Surrogate-model predictions

| formula | symmetry | case | theory | result |
|---|---|---|---|---|
| molybdenite (MoS2) | P63/mmc | nearest-neighbour pair of a single Ba atom replacing Mo and an extra C atom between lattice sites | estimated HSE06 | binding energy for E_F pinned at the valence band's top 1.38 eV |
| 4H-carborundum | - | defect pair of an interstitial Be atom and a vanadium-on-Si substitution | ML-HSE06 | association energy (energy released on pairing) for (vanadium(Si)–Be(i))⁺¹ from vanadium(Si)⁻¹ + Be(i)⁺² 2.1 eV |
| wurtzite AlN | P6_3mc, hexagonal | pair made of an arsenic atom occupying an aluminum lattice site and vanadium in an interstitial position | ML-predicted HSE | binding energy (positive if they attract) (As_Al(0) + vanadium_i(+1) → As_Al–vanadium_i(+1)) 1.38 eV |
| hexagonal La2O3 | - | Be_La-Mg_La complex | estimated HSE06 | binding energy for Be_La(+1) + Mg_La(+1) → Be_La–Mg_La(+2) 0.93 eV |